Predictions of a model fitted to DFT for known or invented materials (not calculations)

compound & symmetry & case & functional & remark & result \\
\hline
Hf$_{2}$Sb & I4/mmm, no. 139 & - & ML-r2SCAN & without LO-TO splitting & maximum zone-center phonon frequency (no LO-TO splitting) 193 cm-1 \\
Fe$_{3}$Ta$_{2}$O$_{8}$ & I4$_{1}$/a, no. 88 & - & ML-r2SCAN+U and HSE06 & - & high-frequency dielectric constant 4.70 \\
Cd$_{2}$GeO$_{4}$ (cadmium orthogermanate) & Fd$\bar{3}$m, no. 227 & - & ML-r2SCAN & - & G 54 GPa \\
amorphous Ga$_{2}$O$_{3}$-Bi$_{2}$O$_{3}$-GeO$_{2}$ (molar ratio 33.1:28.2:38.7) & - & - & ML-r2SCAN & a learned potential made the glass & dielectric constant κ (static) 15.2 \\
amorphous Te$_{53}$Ge$_{38}$Se$_{9}$ & - & - & ML-r2SCAN+rVV10 & a learned potential made the glass & modulus of elasticity 23.4 GPa \\
CeCuAgIn & F$\bar{4}$3m, no. 216 & - & ML-r2SCAN & - & electrical resistivity at 300 K 37.7 micro-ohm cm \\
Ge(100) covered by Sr$_{3}$Sn$_{2}$O$_{7}$(100), fit 2 & - & - & ML-r2SCAN+rVV10 with HSE06 band edges & - & valence band discontinuity ΔE$_{v}$ (positive if higher in Sr$_{3}$Sn$_{2}$O$_{7}$) -3.87 eV \\
AgCuMgSiTe$_{4}$ & Pc, no. 7 & - & ML-r2SCAN+rVV10 & - & E$_{form}$ -0.31 eV per atom \\
amorphous Te0.65La0.35O1.64N0.123 & - & - & ML-r2SCAN & a learned potential made the glass & predicted energy gap including band tails 2.60 eV \\
kesterite Ag$_{2}$ZnSiSe$_{4}$ & - & Li on the Zn site & ML-r2SCAN with HSE06 band edges & further charges may be stable & acceptor level (−/0) above E$_{v}$ 0.10 eV \\
Sc5Sn3 on diamond(001) & - & - & ML-r2SCAN with HSE06 band edges & this method failed a lab check & electron injection barrier 4.03 eV \\
BiAsO$_{4}$ (bismuth(III) arsenate) & I4$_{1}$/amd, no. 141 & Ag in an interstitial position, in the growth that favours it most & ML-r2SCAN with HSE06 band edges & further charges may be stable & midgap formation energy 2.02 eV \\
amorphous Zr50Bi34Nb16 oxide & - & - & ML-r2SCAN+rVV10 & a learned potential made the glass & modulus of elasticity 88 GPa \\
BiGe$_{4}$PTe$_{4}$ & I4/m, no. 87 & - & ML-HSE06 & - & predicted bandgap energy 0.29 eV \\
MgPd$_{5}$O & P4/mmm, no. 123 & (111) slab & ML-RPBE & - & ΔE$_{ads}$(OH) at the RPBE level 0.30 eV \\
amorphous Se$_{68}$Sb$_{23}$Ge$_{6}$S$_{3}$ & - & - & ML-r2SCAN+rVV10 & a learned potential made the glass & formation energy -0.11 eV per atom \\
CuScO$_{2}$ (copper scandium oxide) & P6$_{3}$/mmc, no. 194 & H in an interstitial position & ML-DD-RSH-CAM & further charges may be stable & donor level (0/+) above E$_{v}$ 1.83 eV \\
amorphous In$_{2}$O$_{3}$-SnO$_{2}$-Ga$_{2}$O$_{3}$ (33.3 mol% In$_{2}$O$_{3}$ and 8.5 mol% Ga$_{2}$O$_{3}$, balance SnO$_{2}$) & - & - & ML-r2SCAN+rVV10 & a learned potential made the glass & ρ 6.61 g cm⁻³ \\
PdSn$_{3}$ on an InGaP$_{2}$(001) substrate & - & - & ML-r2SCAN & - & interfacial energy γ 0.58 J m-2 \\
bilayer ScBr3 (group 12) & - & - & ML-r2SCAN+rVV10 & this method failed a lab check & energy per unit area required to separate the layers 0.179 J m-2 \\
Be$_{3}$Ru on a HfO$_{2}$ substrate & - & - & ML-r2SCAN & a learned potential made the glass; this method failed a lab check & Φ$_{m}$,eff 3.61 eV \\
Mg$_{3}$Hg$_{3}$Bi$_{2}$Se$_{6}$S$_{4}$ & P3m1, no. 156 & - & ML-r2SCAN+rVV10 & - & bulk elastic modulus 45.6 GPa \\
Nb$_{5}$VMo$_{4}$ & P4/mmm, no. 123 & - & ML-r2SCAN & - & G 62 GPa \\
ScAl$_{3}$(110)/Cs$_{2}$S$_{3}$(010) contact & - & - & ML-r2SCAN+rVV10 with HSE06 band edges & this method failed a lab check & electron injection barrier 0.63 eV \\
Al$_{2}$Hf$_{2}$O$_{7}$ & P2$_{1}$/c, no. 14 & - & ML-r2SCAN & - & r2SCAN-calculated ε$_{inf}$ 3.51 \\
AlSb$_{0.8125}$As$_{0.1875}$/Zn$_{0.125}$Cd$_{0.6875}$Mg$_{0.1875}$Se heterostructure, pseudomorphic on InP(001) & - & - & ML-HSE06 with spin–orbit coupling & this method failed a lab check & valence band discontinuity ΔE$_{v}$ (positive if higher in AlAs$_{0.1875}$Sb$_{0.8125}$) 1.39 eV \\
W6Sn5Y2 & P-62m & - & ML-r2SCAN & - & mean linear CTE at 300 K 8.1 ppm/°C \\
Ce10Ge8O3 & P6/mmm & neutral O vacancy, O-rich & ML-r2SCAN & - & formation energy 6.05 eV \\
Ga$_{5}$Au$_{2}$Zr$_{5}$ & P$\bar{1}$, no. 2 & - & ML-r2SCAN & - & Drude plasma energy ħΩ_p 2.67 eV \\
SrTi$_{0.5}$Hf$_{0.5}$O$_{3}$/Ba$_{0.5}$Sr$_{0.5}$Sn$_{0.25}$Ti$_{0.75}$O$_{3}$ heterostructure, pseudomorphic on Sr$_{0.5}$Ca$_{0.5}$SnO$_{3}$(001) & - & - & an ML model of a dielectric-dependent hybrid with spin–orbit coupling & this method failed a lab check & valence band discontinuity ΔE$_{v}$ (positive if higher in SrHf$_{0.5}$Ti$_{0.5}$O$_{3}$) -0.26 eV \\
BaAl2Se2S2 & Cccm & (010) surface & ML-r2SCAN+rVV10 & - & ionization potential 4.31 eV \\
Ti$_{2}$Rh$_{2}$GaSb & I$\bar{4}$2d, no. 122 & Ti vacancy & ML-r2SCAN with HSE06 band edges & further charges may be stable & acceptor level (−/0) above E$_{v}$ 0.34 eV \\